Estimates from a network trained on simulations for known or invented materials.

Crystal, Method, Shortest distance across [Å]
Ir3Si4(100) with a BP(110) overlayer, ML-r2SCAN+rVV10, 2.0
Co2MnSi(110) with a LaRh(010) overlayer, ML-r2SCAN+rVV10, 2.5
Cr3Si(110) with an Ag3AsSe3(11-20) overlayer, ML-r2SCAN+rVV10, 2.4
Er2O2Se(01-11) with a CoF2(100) overlayer, ML-r2SCAN+rVV10, 2.0
P-4m2 InGaSb2(100) [zincblende (110)] on R-3m SrCN2(01-12), ML-r2SCAN+rVV10, 2.2
P63/mmc MnSb(10-10) on Pm-3m TiIr3(100), ML-r2SCAN+rVV10, 2.6
"GeSe(100) with a MgF2(100) overlayer, fit 2", ML-r2SCAN+rVV10, 2.9
GdAlO3(100) with a Ti5Si3(10-10) overlayer, ML-r2SCAN+rVV10, 2.0
Cu2WS4(001) with a HfSiS(001) overlayer, ML-r2SCAN+rVV10, 3.4
LaSe(100) with a Nb4O5(101) overlayer, ML-r2SCAN+rVV10, 2.2
hexagonal GaN(11-20) with a Ba2Nb5O9(001) overlayer, ML-r2SCAN+rVV10, 2.1
SrTiN2(001) with a CuInS2(101) overlayer, ML-r2SCAN+rVV10, 2.0